Estimated by a model fitted to DFT

* FeAl3Si2(100) [Pbcn] on top of RuAs2(101) [Pnnm]: ML-r2SCAN+rVV10 (remark: this method failed a lab check: work of separation) ideal work of separation (W_sep) 2.4 J/m²
* P63/mmc BN(0001) on P213 FeSi(110): ML-r2SCAN+rVV10 ideal work of separation (W_sep) 0.4 J/m²
* V3Si(100) [Pm-3n] on top of TiRe(100) [Pm-3m]: ML-r2SCAN+rVV10 ideal work of separation (W_sep) 5.6 J/m²
* Ba(110) on top of NiGe(011): ML-r2SCAN+rVV10 (remark: this method has passed no lab check, and failed one on pairs that react) separation work 2.1 J/m²
* I-42d CdSnAs2(100) on C2/m Gd3BiO3(100): ML-r2SCAN+rVV10 ideal work of separation (W_sep) 0.8 J/m²
* IrO2(101) [P42/mnm] on top of Ir(111) [Fm-3m]: ML-r2SCAN+rVV10 ideal work of separation (W_sep) 2.7 J/m²
* LuRh2(110) [Fd-3m] on top of TeO3(01-12) [R-3c]: ML-r2SCAN+rVV10 (remark: this method failed a lab check: work of separation) ideal work of separation (W_sep) 4.9 J/m²
* Pm-3n V3Sn(110) on Pm-3n W(110): ML-r2SCAN+rVV10 ideal work of separation (W_sep) 6.7 J/m²
* TbMg(110) [Pm-3m] on top of Gd3NbO7(100) [Cmcm]: ML-r2SCAN+rVV10 (remark: this method failed a lab check: work of separation) ideal work of separation (W_sep) 1.7 J/m²
* MoS2(0001) [P63/mmc] on top of BaPdS2(110) [Cmcm]: ML-r2SCAN+rVV10 ideal work of separation (W_sep) 0.4 J/m²
* Li(110) on top of MoC(10−10): ML-r2SCAN+rVV10 (remark: this method has passed no lab check, and failed one on pairs that react) separation work 3 J/m²
* Ta(100) [Im-3m] on top of MgTi2O5(110) [Cmcm]: ML-r2SCAN+rVV10 (remark: this method failed a lab check: work of separation) ideal work of separation (W_sep) 2.3 J/m²